Learned estimates of DFT results.

When a (104) slab of ZnMnLa<sub>2</sub>N [P4/mmm] is calculated with ML-r²SCAN, the γ<sub>surf</sub> is 1.06 J/m^2.

We ran ML-r²SCAN on a (001) slab of Hg<sub>2</sub>Ag<sub>5</sub>In<sub>8</sub>AlMg<sub>3</sub> [P-4m2] and found that its γ<sub>surf</sub> is 0.51 J/m^2.

We ran ML-r2SCAN+rVV10 on a (11-22) slab of ZnCaSbH [P3m1] and found that its γ<sub>surf</sub> is 0.79 J/m^2.

When a (11-1) slab of SnZr<sub>7</sub>O<sub>16</sub> [P-1] is calculated with ML-r²SCAN, the γ<sub>surf</sub> is 1.22 J/m^2.

When a (001) slab of CuZn<sub>2</sub>N [Cmcm] is calculated with ML-PBEsol, the γ<sub>surf</sub> is 0.89 J/m^2.

We ran ML-r²SCAN on the (10-10) surface of LaPd5 [P6/mmm] and found that its γ<sub>surf</sub> is 1.47 J/m^2.

When a (103) slab of Ni<sub>9</sub>CoV<sub>2</sub> [P4/mmm] is calculated with ML-r²SCAN, the γ<sub>surf</sub> is 2.54 J/m^2.

We ran ML-r²SCAN on a (-211) slab of Ta<sub>2</sub>Zr<sub>3</sub>Hf<sub>2</sub>CdO<sub>16</sub> [P1] and found that its γ<sub>surf</sub> is 1.29 J/m^2.